GaNi$_{4}$B [Immm]
functional: ML-r2SCAN meta-GGA
modulus of rigidity: 68 GPa

AlRh$_{3}$Pr$_{2}$ [P6$_{3}$/mmc], (11-22) slab
functional: ML-r2SCAN meta-GGA
electron work function: 3.3 eV